Approximate values: calculated results with some random noise added.

The approximate hybrid DFT (HSE06) data give the metastable trap depth E_c − E_t (2-/3-) for a Si monovacancy paired with an As-for-Si substitution in quartz (silica) (P3₂21, No. 154) (remark: As_Si–v_Si(-3) may not be converged) as 2.6 eV.
What does approximate r2SCAN+rVV10 with HSE06 band edges give for the electron barrier from RbCl into GaP of GaP(110) (F4̄3m) deposited on RbCl(110) (Fm3̄m)? about -0.20 eV.
Density functional theory with approximate r2SCAN+rVV10 with HSE06 band edges puts the hole barrier from KI into BaTe₃ for KI(100) (Fm3̄m) deposited on BaTe₃(001) (P4̄2₁m) at -0.16 eV.
The approximate r2SCAN (VASP, relaxed) number for the change in n-type Schottky barrier height of the boron dopant replacing germanium at site 7 of plane 2, next to 1 Ti, 2 Ge and 1 Si atoms, in an amorphous Ti₀.₅₀(Si,Ge)0.50 contact to Si₀.₅Ge₀.₅ (wide sample 9) is 0.12 eV.
For P(010) (Cmce) deposited on IrSb₃(110) (Im3̄), the electron barrier from IrSb₃ into P expected from approximate r2SCAN+rVV10 with HSE06 band edges is about -0.37 eV.
The approximate DFT (r2SCAN) data give the most negative segregation energy for Al alloyed with N (T = 700 K) as -0.06 eV.
Estimated migration barrier ΔE_m in all three dimensions (upper limit) for interstitial vanadium diffusion in rutile tin dioxide (P4₂/mnm, No. 136, q = +4, unpaired electrons: 1) (approximate DFT (r2SCAN)): about 1.3 eV.
The approximate hybrid DFT (HSE06) result for the pairing energy for neutral defects (energy released on pairing) of a Ta-for-Sn substitution paired with an Al-for-Sn substitution in cassiterite (tin dioxide) is 2.7 eV.
